Approximate values from a learned model for known or invented materials (not simulated directly).

ML-r²SCAN gives the Ta–Y exchange defect in Y3TaO7 (space group P-1) (charge: 0) a site-exchange energy for two neighboring atoms of 1.38 eV.